## SrPbTe2 (space group P6_3/mmc), hydrogen interstitial
ML-DFT-HSE06 results
remark: further charges may be stable
transition level above valence band (0/-1): 1.01 eV

## NiPt2F8 (space group C2/m), vanadium atom occupying a nickel lattice site
ML-r2SCAN with HSE06 band edges results
remark: further charges may be stable
transition level above valence band (0/-1): 3.00 eV

## NdOF (space group R-3m), interstitial Nd
ML-DD-RSH-CAM results
remark: further charges may be stable; 4f levels left out
transition level above valence band (0/-1): 6.68 eV

## Al2SbAs (space group I-42d), Mg on Sb's site
ML-DFT-HSE06 results
remark: further charges may be stable
transition level above valence band (0/-1): 0.69 eV

## YF3 (yttrium trifluoride) (space group Pnma), manganese atom occupying an yttrium lattice site
ML-r2SCAN with HSE06 band edges results
remark: further charges may be stable
transition level above valence band (0/-1): 4.43 eV

## Zn2Si2As3P (space group C2), lithium atom occupying a zinc lattice site
ML-DFT-HSE06 results
remark: further charges may be stable
transition level above valence band (0/-1): 0.02 eV

## Cd2TeS (space group Cm), Li on Cd's site
ML-DFT-HSE06 results
remark: further charges may be stable
transition level above valence band (0/-1): 0.03 eV

## Na2HfSi2O7 (space group P-1), nitrogen atom occupying an oxygen lattice site
ML-r2SCAN with HSE06 band edges results
remark: further charges may be stable
transition level above valence band (0/-1): 2.37 eV

## BeSe (beryllium selenide) (space group F-43m), nitrogen atom occupying a selenium lattice site
ML-DFT-HSE06 results
remark: further charges may be stable
transition level above valence band (0/-1): 0.16 eV

## TlCd(NO2)3 (space group R3), hydrogen interstitial
ML-DD-RSH-CAM results
remark: further charges may be stable
transition level above valence band (0/-1): 3.88 eV

## chalcopyrite MgGeSb2, carbon atom occupying an antimony lattice site
ML-DFT-HSE06 results
remark: further charges may be stable
transition level above valence band (0/-1): 0.01 eV

## LaSi2P6 (space group Cmc2_1), carbon atom occupying a phosphorus lattice site
ML-r2SCAN with HSE06 band edges results
remark: further charges may be stable
transition level above valence band (0/-1): 0.37 eV